Estimated by a model fitted to DFT

Calculations on SrZnF4(001) covered by CoSi2(110) with ML-estimated r2SCAN+rVV10 (remark: this method failed a lab check: work of separation) yield an ideal work of separation (W_sep) of 0.53 J/m2.
Calculations on R-3m Ca2Pt3O8(0001) on P-6m2 InSe(0001) with ML-estimated r2SCAN+rVV10 yield an ideal work of separation (W_sep) of 0.38 J/m2.
Calculations on ZrGe2(010) covered by Ni2Si(001) with ML-estimated r2SCAN+rVV10 yield an ideal work of separation (W_sep) of 3.53 J/m2.
With ML-estimated r2SCAN+rVV10, we obtain for Fd-3m YRh2(110) on I41/amd CaCrO4(110) (remark: this method failed a lab check: work of separation) an ideal work of separation (W_sep) of 2.13 J/m2.
Calculations on ZrTe(11-20) covered by Mg(10-11) with ML-estimated r2SCAN+rVV10 yield an ideal work of separation (W_sep) of 1.17 J/m2.
Calculations on Pm(0001) covered by BaPd(111) with ML-estimated r2SCAN+rVV10 yield an ideal work of separation (W_sep) of 1.72 J/m2.
Calculations on YAlO3(110) covered by MnIr(101) with ML-estimated r2SCAN+rVV10 (remark: this method failed a lab check: work of separation) yield an ideal work of separation (W_sep) of 1.76 J/m2.
Calculations on GeSe(001) covered by WSi2(001) with ML-estimated r2SCAN+rVV10 (remark: this method failed a lab check: work of separation) yield an ideal work of separation (W_sep) of 0.95 J/m2.
With ML-estimated r2SCAN+rVV10, we obtain for CuPN2(101) covered by BaMoO3(100) (remark: this method failed a lab check: work of separation) an ideal work of separation (W_sep) of 1.99 J/m2.
Calculations on BiTi8O7(010) covered by Mg(10-10) with ML-estimated r2SCAN+rVV10 yield an ideal work of separation (W_sep) of 1.17 J/m2.
Calculations on hexagonal GaN(10-10) covered by TbAsO4(110) with ML-estimated r2SCAN+rVV10 yield an ideal work of separation (W_sep) of 1.12 J/m2.
With ML-estimated r2SCAN+rVV10, we obtain for LaPb3(100) covered by Pd4Se(100) an ideal work of separation (W_sep) of 2.94 J/m2.
With ML-estimated r2SCAN+rVV10, we obtain for SrMg2N2(0001) covered by Ba3SnO(111) (remark: this method failed a lab check: work of separation) an ideal work of separation (W_sep) of 0.91 J/m2.
With ML-estimated r2SCAN+rVV10, we obtain for I4/mcm Fe2B(101) on P4/nmm ThOTe(001) (remark: this method failed a lab check: work of separation) an ideal work of separation (W_sep) of 1.05 J/m2.
With ML-estimated r2SCAN+rVV10, we obtain for CaGe2O5(10-1) covered by YAg(100) (remark: this method failed a lab check: work of separation) an ideal work of separation (W_sep) of 4.05 J/m2.
With ML-estimated r2SCAN+rVV10, we obtain for Sb2Se3(100) covered by InGaP2(100) [zincblende (110)] an ideal work of separation (W_sep) of 0.38 J/m2.
Calculations on TlBiTe2(0001) covered by InS(010) with ML-estimated r2SCAN+rVV10 yield an ideal work of separation (W_sep) of 0.42 J/m2.
Calculations on LiRhO2(10-14) covered by VB2(10-12) with ML-estimated r2SCAN+rVV10 (remark: this method failed a lab check: work of separation) yield an ideal work of separation (W_sep) of 4.14 J/m2.
Calculations on Fm-3m Cu(100) on I-42m Ag2ZnSnS4(103) with ML-estimated r2SCAN+rVV10 (remark: this method failed a lab check: work of separation) yield an ideal work of separation (W_sep) of 1.85 J/m2.
Calculations on CuInO2(11-20) covered by LaSn3(110) with ML-estimated r2SCAN+rVV10 (remark: this method failed a lab check: work of separation) yield an ideal work of separation (W_sep) of 1.76 J/m2.
With ML-estimated r2SCAN+rVV10, we obtain for CuGaO2(01-12) covered by Te(10-10) an ideal work of separation (W_sep) of 0.5 J/m2.
With ML-estimated r2SCAN+rVV10, we obtain for I4/mmm ZrAl3(001) on P6/mmm HfB2(11-20) an ideal work of separation (W_sep) of 3.42 J/m2.
Calculations on SrF2(111) covered by NbAu2(10-11) with ML-estimated r2SCAN+rVV10 (remark: this method failed a lab check: work of separation) yield an ideal work of separation (W_sep) of 0.74 J/m2.
With ML-estimated r2SCAN+rVV10, we obtain for Ta3AlC2(0001) covered by SrHg(111) an ideal work of separation (W_sep) of 2.54 J/m2.
Calculations on ErMg(100) covered by CuAl(001) with ML-estimated r2SCAN+rVV10 yield an ideal work of separation (W_sep) of 3.17 J/m2.
Calculations on Sr4As2O(001) covered by Gd2Ti2O7(100) with ML-estimated r2SCAN+rVV10 yield an ideal work of separation (W_sep) of 1.15 J/m2.
With ML-estimated r2SCAN+rVV10, we obtain for P3121 GeO2(10-11) on I41/a HfGeO4(001) an ideal work of separation (W_sep) of 1.85 J/m2.
With ML-estimated r2SCAN+rVV10, we obtain for HfIr3(110) covered by monoclinic MoO2(010) an ideal work of separation (W_sep) of 2.44 J/m2.
With ML-estimated r2SCAN+rVV10, we obtain for Ba2BiSbO6(11-20) covered by Zn2SnO4(010) [spinel (110)] an ideal work of separation (W_sep) of 1.61 J/m2.
Calculations on the Be(0001)/BN(0001) (layered boron nitride structure) interface with ML-estimated r2SCAN+rVV10 (remark: this method failed its lab check) yield a separation work of 0.31 J/m2.
With ML-estimated r2SCAN+rVV10, we obtain for Pm-3m TmAu(110) on Pnma LaYO3(100) (remark: this method failed a lab check: work of separation) an ideal work of separation (W_sep) of 1.78 J/m2.
With ML-estimated r2SCAN+rVV10, we obtain for Cu(110) covered by ScGe(001) an ideal work of separation (W_sep) of 2.52 J/m2.